Estimated by a model fitted to DFT

With ML-estimated r2SCAN+rVV10, we obtain for Fd-3m LuRh2(100) on Pm-3m TiRu(111) a work of separation of 4.33 J/m².

With ML-estimated r2SCAN+rVV10, we obtain for P6<sub>3</sub>/mmc MoS<sub>2</sub>(0001) with a Fm-3m LaMg<sub>3</sub>(111) overlayer (remark: this method failed a lab check: work of separation) a work of separation of 1.19 J/m².

With ML-estimated r2SCAN+rVV10, we obtain for Tl(0001) on SnO(001) (litharge structure) (remark: this method failed a lab check: a work of adhesion's change between two substrates) a work of separation of 0.4 J/m².

Calculations on Pbcn BiVO<sub>4</sub>(001) with a P6<sub>3</sub>/mmc Pt<sub>2</sub>B(0001) overlayer with ML-estimated r2SCAN+rVV10 (remark: this method failed a lab check: work of separation) yield a work of separation of 1.26 J/m².

Calculations on P63mc MoN(10-11) on Pnnm Pd2B(101) with ML-estimated r2SCAN+rVV10 yield a work of separation of 2.56 J/m².

Calculations on Pnma Ir2Si(100) on P6/mmm TiB2(10-12) with ML-estimated r2SCAN+rVV10 yield a work of separation of 5.35 J/m².

With ML-estimated r2SCAN+rVV10, we obtain for C2/m Ni<sub>3</sub>Sn<sub>4</sub>(100) with an I4<sub>1</sub>/amd Sn(110) overlayer a work of separation of 2.45 J/m².

With ML-estimated r2SCAN+rVV10, we obtain for Fm-3m Li<sub>2</sub>Se(111) with a P-62m CaAgAs(10-10) overlayer a work of separation of 0.94 J/m².

Calculations on P6/mmm NdGa2(0001) on C2/c Ta2O5(100) with ML-estimated r2SCAN+rVV10 (remark: this method failed a lab check: work of separation) yield a work of separation of 1.91 J/m².

Calculations on P6<sub>3</sub>/mmc Dy(10-10) with an I4<sub>1</sub>/amd WB(001) overlayer with ML-estimated r2SCAN+rVV10 yield a work of separation of 3.65 J/m².

With ML-estimated r2SCAN+rVV10, we obtain for Fm-3m NbN(100) on P-31m CdAs2O6(10-10) (remark: this method failed a lab check: work of separation) a work of separation of 3.17 J/m².

Calculations on P-3m1 La<sub>2</sub>O<sub>2</sub>S(01-11) with a P6<sub>3</sub>/mcm Sc<sub>5</sub>Si<sub>3</sub>(10-10) overlayer with ML-estimated r2SCAN+rVV10 (remark: this method failed a lab check: work of separation) yield a work of separation of 1.54 J/m².